Estimates for ideal, clean interfaces

ML-predicted r²SCAN+rVV10 run on Fd-3m Si(100) on I4/mmm Na2HgO2(001) finished: interfacial work of separation = 0.3 J/m^2
ML-predicted r²SCAN+rVV10 run on P-3m1 titanium ditelluride (0001)/Pbam calcium orthostannate (010) interface (remark: this method failed a lab check: work of separation) finished: interfacial work of separation = 0.5 J/m^2
ML-predicted r²SCAN+rVV10 run on Ccce AuSn4(001) on P63/mmc Hf(10-11) finished: interfacial work of separation = 2.7 J/m^2
ML-predicted r²SCAN+rVV10 run on I4/mcm dimolybdenum boride (101)/Fm-3m silver(111) interface finished: interfacial work of separation = 2.7 J/m^2